Estimated by a model fitted to DFT

Crystal, Space group, System, Functional, Remark, Result
4H-SiC, No. 186, Ru dopant on a Si site next to N at an interstitial site (Ru_Si–Nᵢ), ML-HSE06, shallow levels aren't counted, (+/2+) double donor level above the valence band 0.1 eV
alpha-Al₂O₃, -, Fe dopant on an Al site next to a Sc dopant on an Al site (Fe_Al–Sc_Al), ML-HSE06, -, binding energy E_b (positive if bound) for (Fe_Al-Sc_Al)′′ formed from Fe_Al′′ + Sc_Al× 0.5 eV